Estimates from a network trained on simulations for real and hypothetical materials (not calculations)

Formula & Space group & Method & Magnetization M [Bohr magnetons per atom] \\
\hline
Ba1 Cr2 Se4 & P21/m & ML-r2SCAN & 0.681 \\